Learned estimates of DFT results (not simulated directly):

When Cs1 Ga1 H1 O10 P3 (P2/c) is calculated with ML-DFT (r2SCAN), the mean electron effective mass is 0.52 m_e.